Rough figures, taken from calculations and perturbed at random

[approximate DFT-HSE06] ferroelectric orthorhombic hafnia, F at the O position complexed with a vacancy on the Hf sublattice (FO–VHf) (remark: the host may rearrange around F_O–v_Hf(0); F_O–v_Hf can rearrange into a lower defect; the host may rearrange around v_Hf(-1); v_Hf can rearrange into a lower defect): pair binding energy (energy cost of separating the pair) for F_O^{1+} + V_Hf^{1-} -> (F_O-V_Hf)^{0} = 1.52 eV
[approximate DFT-HSE06] beta-silicon nitride (P63/m, no. 176), vacancy on the Si sublattice complexed with interstitial O (V_Si–O_i) (remark: v_Si–O_i(+2) can rearrange into a lower defect; v_Si–O_i(0) can rearrange into a lower defect; v_Si–O_i can rearrange into a lower defect): trap depth Ec − Et (0/2+) = 4.53 eV
[approximate DFT-HSE06] hexagonal gallium nitride, As at the N position complexed with Cd at the Ga position (AsN–CdGa) (remark: As_N–Cd_Ga can rearrange into a lower defect): trap level Et − Ev (1−/0) = 1.95 eV
[approximate DFT-HSE06] HZO (HfZrO4) (Pc, no. 7), F at the O position complexed with Ga at the Hf position (FO–GaHf), an ordered alloy (remark: the host may rearrange around F_O–Ga_Hf(-2)): trap depth Ec − Et (2−/0) = 0.45 eV
[approximate DFT-HSE06] wurtzite aluminum nitride, S at the N position complexed with a vacancy on the Al sublattice (SN–VAl) (remark: S_N–v_Al can rearrange into a lower defect): trap level Et − Ev (0/1+) = 1.4 eV
[approximate DFT-r2SCAN] AlAs (F-43m), B migration by the interstitial mechanism, zinc-blende, charge -1: migration barrier for 3D diffusion = 0.3 eV
[approximate DFT-HSE06] 4H-silicon carbide (P63mc, no. 186), B at the Si position complexed with F at the C position (BSi–FC): pair binding energy (energy cost of separating the pair) for B_Si^{1-} + F_C^{3+} -> (B_Si-F_C)^{2+} = 3.12 eV
[approximate DFT-HSE06] diamond cubic silicon, substitutional Ge complexed with substitutional Se (GeSi–SeSi): pair binding energy (energy cost of separating the pair) for Ge_Si^{0} + Se_Si^{0} -> (Ge_Si-Se_Si)^{0} = 0.43 eV
[approximate DFT-HSE06] cubic gallium arsenide, B at the Ga position complexed with interstitial H (B_Ga–H_i): trap level Et − Ev (1−/0) = 0.25 eV
[approximate DFT-HSE06] α-aluminum oxide, C at the O position complexed with Ti at the Al position (CO–TiAl): pair binding energy (energy cost of separating the pair) for C_O^{2+} + Ti_Al^{1+} -> (C_O-Ti_Al)^{3+} = -0.18 eV
[approximate DFT-HSE06] beta-gallium(III) oxide, N at the O position complexed with S at the O position (NO–SO): pair binding energy (energy cost of separating the pair) for N_O^{1+} + S_O^{2+} -> (N_O-S_O)^{3+} = 1.54 eV
[approximate DFT-HSE06] sinoite (disilicon dinitride oxide), C at the N position complexed with a N antisite on the O site (CN–NO): pair binding energy (energy cost of separating the pair) for C_N^{1+} + N_O^{1+} -> (C_N-N_O)^{2+} = 1.13 eV
[approximate DFT-HSE06] hexagonal lanthana (P-3m1, no. 164), N at the O position complexed with a vacancy on the La sublattice (NO–VLa) (remark: the host may rearrange around N_O–v_La(0); the host may rearrange around N_O(+3); N_O(+3) may not be converged): pair binding energy (energy cost of separating the pair) for N_O^{3+} + V_La^{3-} -> (N_O-V_La)^{0} = 2.71 eV
[approximate DFT-HSE06] 2H-tungsten disulfide, C at the S position complexed with Ta at the W position (CS–TaW): trap depth Ec − Et (2−/1−) = 0.21 eV
[approximate DFT-HSE06] bixbyite In2O3 (Ia-3), Ge on In's site next to Hf on In's site: pair binding energy (energy cost of separating the pair) for Ge_In^{1+} + Hf_In^{1+} -> (Ge_In-Hf_In)^{2+} = -0.67 eV
[approximate DFT-r2SCAN] fcc platinum, Pt-vacancy-assisted migration of Pt-site Mg: migration barrier for 3D diffusion = 1.16 eV
[approximate DFT-HSE06] bixbyite yttria, Y-vacancy-assisted migration of Y-site La, charge state -3: migration barrier for 3D diffusion = 2.71 eV
[approximate DFT-HSE06] diamond-cubic Ge (Fd-3m), P on Ge's site next to P on Ge's site: trap level Et − Ev (1+/2+) = 0.5 eV
[approximate DFT-r2SCAN] rocksalt tantalum carbide, Ta-vacancy-assisted migration of Ta-site Au: migration barrier for 3D diffusion = 3.92 eV
[approximate DFT-HSE06] α-quartz silica, Mg at the Si position complexed with interstitial Na (Mg_Si–Na_i) (remark: the host may rearrange around Mg_Si–Na_i(+1)): trap level Et − Ev (0/1+) = 2.36 eV
[approximate DFT-HSE06] Cu2O (Pn-3m), Sn migration by the interstitial mechanism, cuprite, charge +2: migration barrier for 3D diffusion = 0.12 eV
[approximate DFT-HSE06] rocksalt magnesium oxide, Ti at the Mg position complexed with a vacancy on the Mg sublattice (TiMg–VMg): trap level Et − Ev (2−/1−) = 5.93 eV
[approximate DFT-HSE06] monoclinic zirconium dioxide, N at the O position complexed with Ti at the Zr position (NO–TiZr): pair binding energy (energy cost of separating the pair) for N_O^{4+} + Ti_Zr^{0} -> (N_O-Ti_Zr)^{4+} = 1.18 eV
[approximate DFT-r2SCAN] Ni (Fm-3m), In migration by the vacancy mechanism, fcc, on Ni's site, paired with a vacancy of Ni: migration barrier for 3D diffusion = 1.43 eV